# A fitted model's guesses for possibly hypothetical materials (not simulated directly)

- β-(AlₓIn₁₋ₓ)₂O₃ (x = 0.75)/β-(AlₓGa₁₋ₓ)₂O₃ (x = 0.375) heterojunction (substrate: β-Al₁.₂₅Ga₀.₇₅O₃(2̄01)): an ML model of a dielectric-dependent hybrid + spin-orbit coupling (remark: this method failed a lab check) CBO (β-Al₀.₇₅Ga₁.₂₅O₃ − β-Al₁.₅In₀.₅O₃) -0.27 eV
- SrZrO3/Ba0.5Sr0.5ZrO3 on BiScO3(001): an ML model of a dielectric-dependent hybrid + spin-orbit coupling (remark: this method failed a lab check) CBO (Ba₀.₅Sr₀.₅ZrO₃ − SrZrO₃) -0.38 eV
- PbSnO3/K0.5Ag0.5Ta0.25Sb0.75O3 on SrTiO3(001): an ML model of a dielectric-dependent hybrid + spin-orbit coupling (remark: this method failed a lab check) CBO (K₀.₅Ag₀.₅Ta₀.₂₅Sb₀.₇₅O₃ − PbSnO₃) -0.85 eV
- BaTiO₃/La₀.₅Bi₀.₅Al₀.₂₅Sc₀.₇₅O₃ heterojunction (substrate: SrTiO₃(001)): an ML model of a dielectric-dependent hybrid + spin-orbit coupling (remark: this method failed a lab check) CBO (La₀.₅Bi₀.₅Al₀.₂₅Sc₀.₇₅O₃ − BaTiO₃) 1.19 eV
- β-(InₓGa₁₋ₓ)₂O₃ (x = 0.25)/β-Al₀.₇₅In₀.₅Ga₀.₇₅O₃ heterojunction (substrate: β-Al₀.₅Ga₁.₅O₃(010)): an ML model of a dielectric-dependent hybrid + spin-orbit coupling (remark: this method failed a lab check) CBO (β-Al₀.₇₅In₀.₅Ga₀.₇₅O₃ − β-In₀.₅Ga₁.₅O₃) 0.47 eV
- SrTiO₃/YScO₃ heterojunction (substrate: NdGaO₃(001)): an ML model of a dielectric-dependent hybrid + spin-orbit coupling (remark: this method failed a lab check) CBO (YScO₃ − SrTiO₃) 3.14 eV
- β-Al0.75Ga1.25O3/β-In0.5Ga1.5O3 on β-Ga2O3(010): an ML model of a dielectric-dependent hybrid + spin-orbit coupling (remark: this method failed a lab check) CBO (β-In₀.₅Ga₁.₅O₃ − β-Al₀.₇₅Ga₁.₂₅O₃) -1.26 eV
- Sr0.5Ca0.5ZrO3/YInO3 on Ba0.5Sr0.5TiO3(001): an ML model of a dielectric-dependent hybrid + spin-orbit coupling (remark: this method failed a lab check) CBO (YInO₃ − Sr₀.₅Ca₀.₅ZrO₃) -0.46 eV
- β-(InₓGa₁₋ₓ)₂O₃ (x = 0.125)/β-(AlₓGa₁₋ₓ)₂O₃ (x = 0.625) heterojunction (substrate: β-Al₁.₂₅Ga₀.₇₅O₃(001)): an ML model of a dielectric-dependent hybrid + spin-orbit coupling (remark: this method failed a lab check) CBO (β-Al₁.₂₅Ga₀.₇₅O₃ − β-In₀.₂₅Ga₁.₇₅O₃) 1.47 eV
- YₓBi₁₋ₓScO₃ (x = 0.5)/BaₓPb₁₋ₓTiO₃ (x = 0.5) heterojunction (substrate: KTaO₃(001)): an ML model of a dielectric-dependent hybrid + spin-orbit coupling (remark: this method failed a lab check) CBO (Ba₀.₅Pb₀.₅TiO₃ − Y₀.₅Bi₀.₅ScO₃) -1.74 eV
- SrZrO3/KTaO3 on YLuO3(001): an ML model of a dielectric-dependent hybrid + spin-orbit coupling (remark: this method failed a lab check) CBO (KTaO₃ − SrZrO₃) -1.87 eV
- SrHfₓSn₁₋ₓO₃ (x = 0.5)/PbZrO₃ heterojunction (substrate: Ba₀.₅Pb₀.₅TiO₃(001)): an ML model of a dielectric-dependent hybrid + spin-orbit coupling (remark: this method failed a lab check) CBO (PbZrO₃ − SrHf₀.₅Sn₀.₅O₃) -2.12 eV